{"compound": "tetragonal BaCoIrAs2", "space_group": "#129", "system": "neutral barium vacancy (VBa), Ba-rich limit", "method": "ML-r²SCAN", "formation energy [eV]": 3.35}
{"compound": "trigonal Hf3V8Mo", "space_group": "#156", "system": "neutral vanadium vacancy (Vac_V), V-rich limit", "method": "ML-r²SCAN", "formation energy [eV]": 2.08}
{"compound": "Mn9Co3Cu3Ni8Pd", "space_group": "P-3m1", "system": "neutral Cu vacancy, Cu-rich", "method": "ML-r²SCAN", "formation energy [eV]": 1.39}
{"compound": "GaP3N6", "space_group": "P43212", "system": "neutral N vacancy, N-rich", "method": "ML-r²SCAN", "formation energy [eV]": 2.90}
{"compound": "Na2ZnSnS4", "space_group": "I-4", "system": "neutral Na vacancy, Na-rich", "method": "ML-r²SCAN", "formation energy [eV]": 3.54}
{"compound": "LiNi6B4W", "space_group": "Cm", "system": "neutral Ni vacancy, Ni-rich", "method": "ML-r²SCAN", "formation energy [eV]": 1.53}
{"compound": "rhombohedral Hf5InN4", "space_group": "#166", "system": "neutral nitrogen vacancy (VN), N-rich limit", "method": "ML-r²SCAN", "formation energy [eV]": 3.36}
{"compound": "C9H13NO3", "space_group": "P-1", "system": "neutral N vacancy, N-rich", "method": "ML-r²SCAN", "formation energy [eV]": 2.28}
{"compound": "tetragonal Ba2GaRh5B2", "space_group": "#127", "system": "neutral barium vacancy (VBa), Ba-rich limit", "method": "ML-r²SCAN", "formation energy [eV]": 1.80}
{"compound": "monoclinic Ag2SiTe3", "space_group": "#9", "system": "neutral tellurium vacancy (VTe), Te-rich limit", "method": "ML-r²SCAN", "formation energy [eV]": 1.24}
{"compound": "monoclinic BrF5", "space_group": "#14", "system": "neutral fluorine vacancy (VF), F-rich limit", "method": "ML-r²SCAN", "formation energy [eV]": 1.77}
{"compound": "orthorhombic GeTeSe", "space_group": "#71", "system": "neutral selenium vacancy (VSe), Se-rich limit", "method": "ML-r²SCAN+rVV10", "formation energy [eV]": 1.17}
{"compound": "tetragonal Mg14CoFeO16", "space_group": "#123", "system": "neutral oxygen vacancy (VO), O-rich limit", "method": "ML-r²SCAN+U", "formation energy [eV]": 6.39}
{"compound": "monoclinic Ti8O2N3", "space_group": "#12", "system": "neutral titanium vacancy (VTi), Ti-rich limit", "method": "ML-r²SCAN", "formation energy [eV]": 2.27}
{"compound": "cubic MgCo2NiGe2", "space_group": "#225", "system": "neutral magnesium vacancy (VMg), Mg-rich limit", "method": "ML-r²SCAN", "formation energy [eV]": 1.11}
{"compound": "UTa4N6", "space_group": "Cmcm", "system": "neutral N vacancy, N-rich", "method": "ML-r²SCAN", "formation energy [eV]": 3.00}
{"compound": "monoclinic Ag2Ga2TeO3", "space_group": "#5", "system": "neutral oxygen vacancy (VO), O-rich limit", "method": "ML-HSE06", "formation energy [eV]": 2.73}
{"compound": "rhombohedral Lu3GaO6", "space_group": "#148", "system": "neutral oxygen vacancy (VO), O-rich limit", "method": "ML-r²SCAN", "formation energy [eV]": 6.17}
{"compound": "CoAl2Si", "space_group": "P63/mmc", "system": "neutral Co vacancy, Co-rich", "method": "ML-r²SCAN", "formation energy [eV]": 2.22}
{"compound": "tetragonal Tm7Ga(AsO4)8", "space_group": "#121", "system": "neutral oxygen vacancy (VO), O-rich limit", "method": "ML-r²SCAN", "formation energy [eV]": 2.30}
{"compound": "tetragonal MgGeWO6", "space_group": "#102", "system": "neutral oxygen vacancy (VO), O-rich limit", "method": "ML-r²SCAN", "formation energy [eV]": 4.63}
{"compound": "monoclinic Sr2Rh2Ge", "space_group": "#15", "system": "neutral strontium vacancy (VSr), Sr-rich limit", "method": "ML-r²SCAN", "formation energy [eV]": 2.25}
{"compound": "YbDy2Al24Cr2", "space_group": "Fd-3m", "system": "neutral Cr vacancy, Cr-rich", "method": "ML-r²SCAN", "formation energy [eV]": 1.52}
{"compound": "triclinic SrLa3Hf2Ru2O12", "space_group": "#1", "system": "neutral oxygen vacancy (VO), O-rich limit", "method": "ML-r²SCAN", "formation energy [eV]": 4.94}